R-3m TlErS2(0001)/Fdd2 Ba3P4(010) interface by ML-r2SCAN+rVV10 (remark: this method failed a lab check) -> work of separation 0.50 J m-2
P2_13 RuSi(100)/Fd-3m Si(111) interface, coincidence cell 3 by ML-r2SCAN+rVV10 (remark: this method failed a lab check) -> work of separation 3.13 J m-2
Pbca HfO2(010)/Fd-3m MgAl2O4(110) interface by ML-r2SCAN+rVV10 (remark: this method failed a lab check) -> work of separation 2.97 J m-2
Pm-3m FeNi3(111) on Cmcm TaB(010), fit 2 by ML-r2SCAN+rVV10 (remark: this method failed a lab check) -> work of separation 5.20 J m-2
P6/mmm TiB2(10-12) on Fd-3m NdPt2(100) by ML-r2SCAN+rVV10 (remark: this method failed a lab check) -> work of separation 3.80 J m-2
Fm-3m ScSe(100) on I-42d ZnSiAs2(110) by ML-r2SCAN+rVV10 (remark: this method failed a lab check) -> work of separation 1.03 J m-2
Fm-3m Au(100)/F-43m HoAuSn(110) interface by ML-r2SCAN+rVV10 (remark: this method failed a lab check) -> work of separation 2.62 J m-2
P63/mmc MgMoN2(10-12) on Fd-3m Gd2Ti2O7(100) by ML-r2SCAN+rVV10 (remark: this method failed a lab check) -> work of separation 1.55 J m-2
P-3m1 PdTe2(0001)/P4_2/mnm MnF2(110) interface by ML-r2SCAN+rVV10 (remark: this method failed a lab check) -> work of separation 0.36 J m-2
R-3m PtCoO2(01-12)/P-3m1 PtSe2(0001) interface by ML-r2SCAN+rVV10 (remark: this method failed a lab check) -> work of separation 0.81 J m-2
P4_2/m La2Pd2O5(110)/P-3m1 ZrSe2(0001) interface by ML-r2SCAN+rVV10 (remark: this method failed a lab check) -> work of separation 0.73 J m-2
P63/mmc Zr2InN(0001) on P4/nmm TaMoN(001) by ML-r2SCAN+rVV10 (remark: this method failed a lab check) -> work of separation 3.06 J m-2
Fm-3m Ar(110) on F-43m ZnS(110) by ML-r2SCAN+rVV10 (remark: this method failed a lab check) -> work of separation 0.12 J m-2
I4/mmm Ba2ZrO4(110)/I4_1/amd SrCu2O2(100) interface by ML-r2SCAN+rVV10 (remark: this method failed a lab check) -> work of separation 1.20 J m-2
P-3m1 MgBr2(0001)/Fm-3m Rb2Te(110) interface by ML-r2SCAN+rVV10 (remark: this method failed a lab check) -> work of separation 0.13 J m-2
P-4m2 Ga2AsP(001) [zincblende (100)]/Pm-3m ThTe(100) interface, coincidence cell 4 by ML-r2SCAN+rVV10 (remark: this method failed a lab check) -> work of separation 2.98 J m-2